Please note that all values here are machine-learned estimates of the indicated method's results, not actual calculations or measurements. Some random noise has been added.

Question: For interstitial Cl at the junction of Gd3Si5 (AlB2 type with ordered vacancies) and Si(110) (remark: an idealized interface), what is the bulk-to-interface segregation energy in ML-predicted r2SCAN? Answer: -5.6 eV.
[ML-predicted r2SCAN] The energy of segregation (dopant at the optimal interface site minus dopant in the semiconductor) for the NbCrN (relaxed from COD 1528599)/Si(001) interface with substitutional Sb (remark: an idealized interface) is about -0.65 eV.
ML-predicted r2SCAN puts the segregation energy (minimum dopant energy over interface sites minus its energy within the semiconductor) for NbC (rock salt) on Si(001) with interstitial Ta at the interface (remark: an idealized interface) at about -1.88 eV.
Method: ML-predicted r2SCAN; property: bulk-to-interface segregation energy; structure: interstitial Mo at the buried interface of C49-TiSi2-covered SiGe(001) (remark: an idealized interface); value: -2.90 eV.
Based on ML-predicted r2SCAN, the segregation energy per dopant atom for an interstitial Mo atom at the junction of Tl (hcp) and SiGe(001) (remark: an idealized interface) is estimated at -0.5 eV.
Density functional theory with ML-predicted r2SCAN puts the segregation energy per atom (most stable interface position minus a position inside the semiconductor) for the amorphous Ga2O3/Si3Ge(001) interface with a single O interstitial (remark: an idealized interface; a learned potential made the glass) at -0.4 eV.
The value we adopt for the ML-predicted r2SCAN bulk-to-interface segregation energy of substitutional Be on the Si site sitting between the WSi2 (MoSi2 type) film and the Si(001) surface (remark: an idealized interface) is -1.6 eV.
The ML-predicted r2SCAN result for the segregation energy of Ga substituting for Ge at an interface site in the ZrSi/Ge(001) stack (remark: an idealized interface) is -0.8 eV.
Note that the ML-predicted r2SCAN interfacial segregation energy (energy at the preferred interface site, taking the semiconductor interior as zero) for an extra Cr atom between lattice sites placed at the VGe2-on-Si(111) interface (remark: an idealized interface) is -2.7 eV.
Modelling an interstitial Mn atom sitting between the amorphous Ga0.7La0.3O1.5 film and the Si(001) surface (remark: an idealized interface; a learned potential made the glass) with ML-predicted r2SCAN, one finds that the bulk-to-interface segregation energy is -0.05 eV.
ML-predicted r2SCAN predicts the bulk-to-interface transfer energy (dopant energy at the best interface site minus that in the semiconductor) for amorphous Si0.6Ca0.4O1.16N0.29 on SiGe(001) with an interstitial Au atom at the interface (remark: an idealized interface; a learned potential made the glass) to be -1.57 eV.
